ML estimates (not simulated directly).

bilayer TiSiS4 by ML-r2SCAN+rVV10 (remark: this method failed a lab check) => work of separation 0.27 J/m²
two-layer CuSe by ML-r2SCAN+rVV10 (remark: this method failed a lab check) => work of separation 0.37 J/m²
bilayer CdSe2Cl by ML-r2SCAN+rVV10 (remark: this method failed a lab check) => work of separation 0.28 J/m²
bilayer CoNiTe4 by ML-r2SCAN+rVV10 (remark: this method failed a lab check) => work of separation 0.71 J/m²
two-layer CrAgP<sub>2</sub>S<sub>6</sub> by ML-r2SCAN+rVV10 (remark: this method failed a lab check) => work of separation 0.25 J/m²
two-layer WCu<sub>2</sub>S<sub>4</sub> by ML-r2SCAN+rVV10 (remark: this method failed a lab check) => work of separation 0.28 J/m²
bilayer Pt3Te4 by ML-r2SCAN+rVV10 (remark: this method failed a lab check) => work of separation 0.63 J/m²
bilayer Mg2CuO2I2 by ML-r2SCAN+rVV10 (remark: this method failed a lab check) => work of separation 0.25 J/m²
two-layer Li<sub>2</sub>WSe<sub>4</sub> by ML-r2SCAN+rVV10 (remark: this method failed a lab check) => work of separation 0.20 J/m²
two-layer SbRuTe<sub>4</sub> by ML-r2SCAN+rVV10 (remark: this method failed a lab check) => work of separation 0.48 J/m²
two-layer VSe<sub>2</sub>Br<sub>2</sub> by ML-r2SCAN+rVV10 (remark: this method failed a lab check) => work of separation 0.23 J/m²
two-layer AgBiP<sub>2</sub>Se<sub>6</sub> by ML-r2SCAN+rVV10 (remark: this method failed a lab check) => work of separation 0.26 J/m²
two-layer AlTe<sub>2</sub> by ML-r2SCAN+rVV10 (remark: this method failed a lab check) => work of separation 0.28 J/m²
two-layer Pd<sub>2</sub>CuS<sub>3</sub> by ML-r2SCAN+rVV10 (remark: this method failed a lab check) => work of separation 0.48 J/m²
bilayer PdSe by ML-r2SCAN+rVV10 (remark: this method failed a lab check) => work of separation 0.57 J/m²
bilayer Nb3STe6 by ML-r2SCAN+rVV10 (remark: this method failed a lab check) => work of separation 0.37 J/m²